{"compound": "monoclinic Ba1 Rb2 Sn1 Te4", "space_group": "P21/c, no. 14", "method": "ML-r2SCAN+rVV10", "effective electron mass in the c direction [m_e]": 0.77}
{"compound": "trigonal Ca1 F6 Li1 Sc1", "space_group": "P-31c, no. 163", "method": "ML-r2SCAN shifted to the HSE06 gap", "direct optical absorption onset E_onset at 10 μm⁻¹ [eV]": 9.68}
{"compound": "MgZr2ScFePt", "space_group": "I4/mmm", "method": "ML-DFT (r2SCAN)", "ε_2^inter(2 eV)": 20.4}
{"compound": "CsCoPdAs2", "space_group": "I-4m2", "method": "ML-DFT (r2SCAN)", "spin polarisation at the Fermi level [%]": 18}